* NaGaGe5Te8 (Pna2_1, orthorhombic): ML-r2SCAN mh 0.79 m_e
* amorphous B0.7La0.3O1.09N0.27/Ge interface: ML-r2SCAN with hybrid band edges (remark: a learned potential made the glass; this method failed a lab check) conduction band discontinuity (B0.7La0.3O1.09N0.27 relative to Ge) 3.37 eV
* La2Au3Ga4Ge (P-4m2, tetragonal), one gallium and one germanium atom with their lattice sites swapped, charge: 0: ML-r2SCAN E_f (close antisite pair) -0.11 eV
* TiTe2W3Se6 (P2_1/m, monoclinic): ML-HSE06 predicted band gap 0.28 eV
* LaYPd2Ga2 (P-3m1, trigonal), one lanthanum and one yttrium atom with their lattice sites swapped, charge: 0: ML-r2SCAN E_f (close antisite pair) 0.11 eV
* amorphous TiTe2/GaN interface: ML-r2SCAN with hybrid band edges (remark: a learned potential made the glass; this method failed a lab check) conduction band discontinuity (TiTe2 relative to GaN) 0.86 eV
* CaGaY2O5(OH) (Pna2_1, orthorhombic): ML-r2SCAN, without spin-orbit coupling, over all directions electron band mass 0.52 m_e
* amorphous Si53Ti47 oxide: ML-HSE06 (remark: a learned potential made the glass) predicted band gap including tail states 4.50 eV
* BaZrF6 (R-3), (0001) surface: ML-r2SCAN+rVV10 ionization energy 9.51 eV
* ErSc2Fe2Ni4P3 (P4mm, tetragonal): ML-r2SCAN (remark: 4f levels left out) predicted band gap 0.00 eV
* Pr2Mn2Co15 (R-3m, rhombohedral): ML-r2SCAN (remark: 4f levels left out) predicted band gap 0.00 eV
* YH2 on 3C-SiC(110): ML-r2SCAN with HSE06 band edges (remark: this method failed a lab check) n-type SBH 0.67 eV